ML-r2SCAN+rVV10 with HSE06 band edges predicts that the Mo(111)/ML arsenene contact (remark: this method failed a lab check) has an electron barrier of 1.10 eV.
ML-hybrid DFT (HSE06) predicts that BeMgSe2 (Cm, No. 8) has an electronic permittivity of 4.87.
ML-DFT (r2SCAN) gives the GaHf2Si2(100) surface (P4/mbm, No. 127) a work function of 4.26 eV.
ML-r2SCAN on a learned potential's paths gives oxygen diffusion via vacancies in Mo2WTa2O14 (P1, No. 1) (ion charge: -2, path: the easiest) a migration barrier of 0.95 eV.
ML-DFT-PBEsol predicts that FeCrB4 (Pmmn, No. 59) has a phonon-limited resistivity at 300 K of 23.5 μΩ cm.
ML-RPBE predicts that the RhNiSr6(001) surface (C2/m, No. 12) has a surface energy of 0.28 J/m2.
ML-DFT (r2SCAN) gives the ZrSb2O7(510) surface (C2/m, No. 12) an ionization energy of 7.42 eV.
ML-r2SCAN+rVV10 predicts that amorphous Si92Ca8 oxynitride with 47% N (remark: a learned potential made the glass) has a Young's modulus of 144 GPa.
ML-r2SCAN+rVV10 predicts that a neutral silver monovacancy in AlGa2AgAs2Te2 (P-4m2, No. 115) (under silver-rich conditions) has a defect formation energy of 0.05 eV.
ML-DFT (r2SCAN) gives the (101) surface of ScGaHfO5 (Pm) a surface energy of 1.15 J/m2.
ML-hybrid DFT (HSE06) gives molybdenum on the niobium site in Nb3N5 (Cmcm, No. 63) (remark: further charges may be stable) a transition level above valence band (0/-1) of 1.98 eV.
ML-DFT (r2SCAN) predicts that the SnAuPd2(111) surface (P4/mmm, No. 123) has a work function of 4.72 eV.
ML-HSE06 + SOC predicts that In0.125Ga0.875As/In0.4375Al0.5625Sb on Hg0.5Zn0.5Te(110) (remark: this method failed a lab check) has a hole barrier from the first layer into the second of -0.01 eV.
ML-DFT (r2SCAN) gives Tc2SmGe2 (I4/mmm, No. 139) (remark: 4f levels left out) an estimated band gap of 0.00 eV.
ML-r2SCAN+rVV10 with HSE06 band edges gives the Cu(111)/ML WSe2 contact (remark: this method failed a lab check) an electron barrier of 0.65 eV.
ML-DFT (r2SCAN) gives Hf4Bi3Te (Pmmn) an estimated band gap of 0.00 eV.
ML-hybrid DFT (HSE06) predicts that chlorine on the oxygen site in olivine-type Ca2GeO4 (remark: further charges may be stable) has a transition level above valence band (0/-1) of 4.24 eV.
an ML model of a dielectric-dependent hybrid + SOC predicts that a KTa0.25Sb0.75O3/BaSn0.25Ti0.75O3 heterostructure on a (001) NdScO3 substrate (remark: this method failed a lab check) has a hole barrier from the first layer into the second of -0.36 eV.
ML-DFT (r2SCAN) predicts that the PtGe/Ga2AsP(110) metal-semiconductor junction has an interface energy of 0.72 J/m².
ML-DFT (r2SCAN) gives NbTi8Y3As2N10 (P-3m1, No. 164) a shear modulus of 139 GPa.
ML-hybrid DFT (HSE06) gives Fe3MnO5 (Cmcm, No. 63) an electronic permittivity of 6.12.
ML-DFT (r2SCAN) predicts that ordered Mg0.5Cd0.5In2S4 (Pm, No. 6) (at a temperature of 300 K) has an isotopically pure lattice thermal conductivity of 3.6 W/(m K).
ML-r2SCAN+rVV10 predicts that Cr2SiSSe4 (R3m, No. 160) has an estimated band gap of 0.46 eV.
ML-r2SCAN+rVV10 predicts that Sr2Ba6As5H (I-4, No. 82) has a hole mass of 1.08 m_e.
ML-r2SCAN+rVV10 predicts that the Rb6Se2S(0001) surface (R-3, No. 148) has an ionization energy of 2.76 eV.
ML-DFT (r2SCAN) predicts that MoZr4C4 (I4/m, No. 87) has a bulk modulus of 205 GPa.
ML-DFT (r2SCAN) predicts that the Gd2OS2(001) surface (Pnma, No. 62) (from the bulk band edges) has an ionization energy of 6.43 eV.
ML-r2SCAN+rVV10 predicts that amorphous Ti0.43Si0.43Y0.14O1.93 (remark: a learned potential made the glass) has a formation energy of -3.23 eV/atom.
ML-DFT (r2SCAN) gives a neutral rhodium monovacancy in SnCuRh2 (Fm-3m, No. 225) (under rhodium-rich conditions) a defect formation energy of 0.91 eV.
an ML model of the study of adsorption in HSE06+D4 (starting from r2SCAN's structures) gives the MnHg2CuSe4(102) surface (I-42m, No. 121) an adsorption energy of OH by HSE06+D4 of 0.86 eV.
ML-DFT (r2SCAN) predicts that InPbGe4N7 (P31c, No. 159) has a shear modulus of 87 GPa.
ML-DFT (r2SCAN) predicts that Mg2SrGe4 (Immm, No. 71) has a bulk modulus of 54 GPa.